Estimated by a model fitted to DFT

surrogate HSE06 run on monoclinic HfO2 [P21/c], 1NN complex of substitutional Ba on the Hf site with Hf substituting for O (remark: shallow levels aren't counted) finished: position of the +4/+2 level above the VBM = 2.59 eV